{"formula": "a-Pr0.9Al0.1O1.09N0.27/4H-SiC interface", "xc": "ML-r2SCAN with hybrid band edges", "remark": "a learned potential made the glass; this method failed a lab check; 4f levels left out", "conduction-band offset ΔEc (Pr0.9Al0.1O1.09N0.27 relative to 4H-SiC) [eV]": -0.17}
{"formula": "a-Y0.8Ta0.2O1.7/SiGe interface", "xc": "ML-r2SCAN with hybrid band edges", "remark": "a learned potential made the glass; this method failed a lab check", "conduction-band offset ΔEc (Y0.8Ta0.2O1.7 relative to SiGe) [eV]": 1.93}
{"formula": "amorphous Zr0.6Mg0.4O1.6 on Ge7Sn", "xc": "ML-r2SCAN with hybrid band edges", "remark": "a learned potential made the glass; this method failed a lab check", "conduction-band offset ΔEc (Zr0.6Mg0.4O1.6 relative to Ge7Sn) [eV]": 2.96}
{"formula": "a-Sc0.8Zr0.2O1.6/Ge7Sn interface", "xc": "ML-r2SCAN with hybrid band edges", "remark": "a learned potential made the glass; this method failed a lab check", "conduction-band offset ΔEc (Sc0.8Zr0.2O1.6 relative to Ge7Sn) [eV]": 2.97}
{"formula": "a-B0.8La0.2O1.5/Si interface", "xc": "ML-r2SCAN with hybrid band edges", "remark": "a learned potential made the glass; this method failed a lab check", "conduction-band offset ΔEc (B0.8La0.2O1.5 relative to Si) [eV]": 2.95}
{"formula": "amorphous Al0.9Zr0.1O1.55 on GaN", "xc": "ML-r2SCAN with hybrid band edges", "remark": "a learned potential made the glass; this method failed a lab check", "conduction-band offset ΔEc (Al0.9Zr0.1O1.55 relative to GaN) [eV]": 2.57}
{"formula": "a-SnO1.71N0.19/4H-SiC interface", "xc": "ML-r2SCAN with hybrid band edges", "remark": "a learned potential made the glass; this method failed a lab check", "conduction-band offset ΔEc (Sn1O1.71N0.19 relative to 4H-SiC) [eV]": -1.85}
{"formula": "a-Zn0.7Ni0.3O/4H-SiC interface", "xc": "ML-r2SCAN with hybrid band edges", "remark": "a learned potential made the glass; this method failed a lab check", "conduction-band offset ΔEc (Zn0.7Ni0.3O1 relative to 4H-SiC) [eV]": -1.55}
{"formula": "a-Dy0.6Y0.4O1.5/4H-SiC interface", "xc": "ML-r2SCAN with hybrid band edges", "remark": "a learned potential made the glass; this method failed a lab check; 4f levels left out", "conduction-band offset ΔEc (Dy0.6Y0.4O1.5 relative to 4H-SiC) [eV]": -0.20}
{"formula": "a-La0.6Tm0.4O1.5/4H-SiC interface", "xc": "ML-r2SCAN with hybrid band edges", "remark": "a learned potential made the glass; this method failed a lab check; 4f levels left out", "conduction-band offset ΔEc (La0.6Tm0.4O1.5 relative to 4H-SiC) [eV]": 0.05}
{"formula": "amorphous Nb0.9Ti0.1O2.45 on 4H-SiC", "xc": "ML-r2SCAN with hybrid band edges", "remark": "a learned potential made the glass; this method failed a lab check", "conduction-band offset ΔEc (Nb0.9Ti0.1O2.45 relative to 4H-SiC) [eV]": -0.20}
{"formula": "amorphous Zr0.7Ge0.3O2 on 4H-SiC", "xc": "ML-r2SCAN with hybrid band edges", "remark": "a learned potential made the glass; this method failed a lab check", "conduction-band offset ΔEc (Zr0.7Ge0.3O2 relative to 4H-SiC) [eV]": 0.61}